Output of a DFT surrogate for materials that may not exist (not calculations)

ML-r²SCAN with HSE06's shift run on amorphous 79.5HfO₂-15.1Al₂O₃-5.4Ta₂O₅ (mol%) (remark: a learned potential made the glass; this method failed a lab check) finished: estimated Tauc-plot optical bandgap = 5.2 eV
ML-r²SCAN with HSE06's shift run on amorphous W₀.₉₄Ca₀.₀₆O₁.₉₈₉N₀.₅₉₄ (remark: a learned potential made the glass; this method failed a lab check) finished: estimated Tauc-plot optical bandgap = 3.4 eV